The tabulated ML-estimated C11 of Ti0.4Zr0.6C0.91 is 503 gigapascals. The tabulated ML-estimated C11 of Mg1.98V0.97Au0.21Ga0.84 [Fm-3m] is 104 gigapascals. The tabulated ML-estimated C11 of KEuF3 [Pm-3m] is 96 gigapascals.